# ML estimates for materials that may not exist

Within ML-r2SCAN, the (11-26) surface of BaFe3AsO7 (space group R-3m) is found to have a surface energy of 0.70 J/m².
Within ML-r2SCAN, a neutral vacancy on the Sc sublattice (VSc) in Sc$_2$PN$_3$ (space group Cmc2$_1$) (at the Sc-rich extreme) is found to have a ΔE$_f$ of 6.59 eV.
Within ML-r2SCAN+rVV10, Cs$_2$Na$_6$Ca$_3$Mg$_3$Br$_{20}$ (space group I4/mmm) is found to have a hole effective mass of 3.8 m_e.
Within ML-r2SCAN+rVV10, amorphous Si70B24Zr6 oxynitride with 50% N (remark: a learned potential made the glass) is found to have an E of 134 GPa.
Within ML-r2SCAN, Y$_2$Hf$_3$CoN$_5$ (space group Imma) is found to have a bulk modulus B of 214 GPa.
Within ML-r2SCAN, diamond(110) contacted by Hf$_5$Ge$_3$ is found to have an interface energy per unit area of 3.49 J/m².
Within ML-r2SCAN+rVV10, the TiAl-terminated Ti$_3$AlC(001)/Sn(100) interface (remark: this method failed a lab check) is found to have an ideal work of separation of 2.04 J/m².
W-site Nb (NbW) in La$_4$O$_4$WS$_2$ (space group Amm2) was studied in an ML model of the study of a defect (r2SCAN, against HSE06's band edges, with one trapped carrier's self-interaction removed) (remark: further charges may be stable), where its ΔH$_f$ of the defect at E$_F$ = E$_{VBM}$ + E$_g$/2 in its most favorable growth limit equals 0.24 eV.
a Tl/a-Al$_2$O$_3$ stack was studied in ML-r2SCAN (remark: a learned potential made the glass), where its unrelaxed W$_{ad}$ equals 0.27 J/m².
Within ML-r2SCAN+rVV10 with HSE06 band edges, Pd(111) on MgO(110) (rock salt structure) is found to have an n-type Schottky barrier height of 3.62 eV.
Within ML-r2SCAN, LiSbO$_2$ (space group C2/c) is found to have an isotopically pure average lattice thermal conductivity at 300 K (r2SCAN, BTE) of 2.54 W/m-K.
Within ML-r2SCAN, SrZn2P2 (space group P321) (remark: without LO-TO splitting) is found to have a top zone-centre optical mode of 310 cm^-1.
Within ML-HSE06, Cu$_2$CrS$_4$ (space group I-42m) is found to have an ion-clamped dielectric constant of 7.60.
Pr$_{22}$H$_{30}$CuN$_4$O$_{14}$S$_2$ (space group P-1) was studied in ML-HSE06 (remark: 4f levels left out), where its predicted band gap equals 2.04 eV.
Within ML-r2SCAN, a MnSi(100) slab (space group P4$_2$/n) is found to have an electron work function of 4.49 eV.
CaEr$_4$S$_7$ (space group P4/mbm) was studied in ML-r2SCAN, where its hole effective mass equals 0.75 m_e.
a NbIr$_3$Ga$_2$(100) slab (space group P4/mmm) was studied in ML-r2SCAN, where its electron work function equals 4.36 eV.
a C$_{10}$H$_{10}$BrNO$_3$S(113) slab (space group P-1) was studied in ML-r2SCAN, where its surface energy equals 0.07 J/m².
Within ML-r2SCAN, Al$_2$GaAg$_9$S$_9$ (space group P2$_1$/c) is found to have a predicted band gap of 1.15 eV.
Within ML-HSE06, BeV2Mo3N5 (space group F-43m) is found to have a predicted band gap of 0.00 eV.
CuNi$_4$SnMoPt$_2$ (space group Pmmn) was studied in ML-r2SCAN, where its G equals 77 GPa.
Within an ML model of a dielectric-dependent hybrid with spin–orbit coupling, the β-(Al$_x$Ga$_{1-x}$)$_2$O$_3$ (x = 0.625)/β-Al$_{1.25}$In$_{0.5}$Ga$_{0.25}$O$_3$ interface, pseudomorphic on β-Al$_{0.5}$Ga$_{1.5}$O$_3$(001) (remark: this method failed a lab check) is found to have a band offset VBM(β-Al$_{1.25}$Ga$_{0.75}$O$_3$) − VBM(β-Al$_{1.25}$In$_{0.5}$Ga$_{0.25}$O$_3$) of -0.20 eV.
the ZnS$_{1-x}$Te$_x$ (x = 0.625)/Hg$_x$Mg$_{1-x}$S (x = 0.6875) interface, pseudomorphic on Si$_{0.5}$Ge$_{0.5}$(001) was studied in ML-HSE06 with spin–orbit coupling (remark: this method failed a lab check), where its band offset VBM(ZnS$_{0.375}$Te$_{0.625}$) − VBM(Hg$_{0.6875}$Mg$_{0.3125}$S) equals 0.96 eV.
LaPd3 on Si(111), with segregated Pt was studied in ML-r2SCAN with HSE06 band edges (remark: this method failed a lab check), where its n-type Schottky barrier height equals 0.60 eV.
Within ML-r2SCAN+rVV10, amorphous ZrO$_2$/Ta$_2$O$_5$/La$_2$O$_3$-doped TiO$_2$ (12.2 mol% ZrO$_2$, 7.8 mol% Ta$_2$O$_5$ and 3.3 mol% La$_2$O$_3$) (remark: a learned potential made the glass) is found to have a mass density of 5.01 g/cm3.
Pm-3m FeCo(110) on Amm2 BaTiO3(100), fit 3 was studied in ML-r2SCAN+rVV10 (remark: this method failed a lab check), where its ideal work of separation equals 1.88 J/m².
Within ML-r2SCAN+rVV10 with HSE06 band edges, the Pd(100)/1L-WSSe (Se side down) contact (remark: this method failed a lab check) is found to have an n-type Schottky barrier height of 1.25 eV.
Within ML-RPBE, the (100) surface of ZrV2O6 (space group Pca21) is found to have a RPBE ΔE$_{ads}$(*H) of -0.40 eV.
CaNi$_2$Co(PO$_4$)$_3$ (space group Imma) was studied in ML-r2SCAN+U and PBEsol+U, where its total (electronic + ionic) dielectric constant equals 10.8.
Within an ML model of a dielectric-dependent hybrid with spin–orbit coupling, the LaScO$_3$/SrSnO$_3$ interface, pseudomorphic on KTa$_{0.25}$Nb$_{0.75}$O$_3$(001) (remark: this method failed a lab check) is found to have a band offset CBM(SrSnO$_3$) − CBM(LaScO$_3$) of -2.46 eV.
NaNi30Zn20InGe4 (space group C2/m) was studied in ML-r2SCAN, where its heat of formation equals -0.19 eV/atom.
NiLiSbO₄ (space group Pnma) was studied in ML-r2SCAN+U and HSE06, where its total (electronic + ionic) dielectric constant equals 10.6.